Predictions of a model fitted to DFT (not simulated directly):

With ML-DFT-r2SCAN, we obtain for amorphous SiO₂/HfO₂ with a mixed-oxide dipole layer (75% Ba, 25% U) (remark: a learned potential made the glass; this method failed a lab check; the HfO2 is largely crystalline) a ΔVt of -0.906 V.

With ML-DFT-r2SCAN, we obtain for amorphous SiO₂/HfO₂ with a mixed-oxide dipole layer (50% Gd, 50% Th) (remark: a learned potential made the glass; this method failed a lab check; the HfO2 is largely crystalline) a ΔVt of -0.404 V.

With ML-DFT-r2SCAN, we obtain for amorphous SiO₂/HfO₂ with a mixed-oxide dipole layer (50% B, 50% Pm) (remark: a learned potential made the glass; this method failed a lab check; the HfO2 is largely crystalline) a ΔVt of -0.371 V.

Calculations on amorphous SiO₂/HfO₂ with a mixed-oxide dipole layer (50% Ce, 50% Yb) with ML-DFT-r2SCAN (remark: a learned potential made the glass; this method failed a lab check; the HfO2 is largely crystalline) yield a ΔVt of -0.345 V.

Calculations on amorphous SiO₂/HfO₂ with a mixed-oxide dipole layer (75% Sr, 25% U) with ML-DFT-r2SCAN (remark: a learned potential made the glass; this method failed a lab check; the HfO2 is largely crystalline) yield a ΔVt of -0.749 V.

With ML-DFT-r2SCAN, we obtain for amorphous SiO₂/HfO₂ with a mixed-oxide dipole layer (50% P, 50% W) (remark: a learned potential made the glass; this method failed a lab check; the HfO2 is largely crystalline) a ΔVt of -0.353 V.

With ML-DFT-r2SCAN, we obtain for amorphous SiO₂/HfO₂ with a mixed-oxide dipole layer (75% Ce, 25% In) (remark: a learned potential made the glass; this method failed a lab check; the HfO2 is largely crystalline) a ΔVt of -0.422 V.

With ML-DFT-r2SCAN, we obtain for the a-SiO₂/a-HfO₂ interface with PoO_x interlayer (remark: a learned potential made the glass; this method failed a lab check; the HfO2 is largely crystalline) a ΔVt of -0.844 V.

Calculations on amorphous SiO₂/HfO₂ with a mixed-oxide dipole layer (50% Ca, 50% U) with ML-DFT-r2SCAN (remark: a learned potential made the glass; this method failed a lab check; the HfO2 is largely crystalline) yield a ΔVt of -0.382 V.

Calculations on amorphous SiO2/HfO2 with an oxide layer of 75% Po and 25% Ca with ML-DFT-r2SCAN (remark: a learned potential made the glass; this method failed a lab check; the HfO2 is largely crystalline) yield a ΔVt of -0.871 V.

With ML-DFT-r2SCAN, we obtain for amorphous SiO₂/HfO₂ with a mixed-oxide dipole layer (75% U, 25% Pr) (remark: a learned potential made the glass; this method failed a lab check; the HfO2 is largely crystalline) a ΔVt of -0.248 V.

Calculations on amorphous SiO₂/HfO₂ with a mixed-oxide dipole layer (50% Sr, 50% Th) with ML-DFT-r2SCAN (remark: a learned potential made the glass; this method failed a lab check; the HfO2 is largely crystalline) yield a ΔVt of -0.797 V.

Calculations on amorphous SiO₂/HfO₂ with a mixed-oxide dipole layer (75% Ta, 25% Tl) with ML-DFT-r2SCAN (remark: a learned potential made the glass; this method failed a lab check; the HfO2 is largely crystalline) yield a ΔVt of -0.452 V.

Calculations on amorphous SiO₂/HfO₂ with a mixed-oxide dipole layer (75% Lu, 25% Ce) with ML-DFT-r2SCAN (remark: a learned potential made the glass; this method failed a lab check; the HfO2 is largely crystalline) yield a ΔVt of -0.321 V.

Calculations on amorphous SiO2/HfO2 with an oxide layer of 50% Cs and 50% Na with ML-DFT-r2SCAN (remark: a learned potential made the glass; this method failed a lab check; the HfO2 is largely crystalline) yield a ΔVt of -2.055 V.

With ML-DFT-r2SCAN, we obtain for amorphous SiO2/HfO2 with an oxide layer of 75% Ba and 25% Pm (remark: a learned potential made the glass; this method failed a lab check; the HfO2 is largely crystalline) a ΔVt of -1.193 V.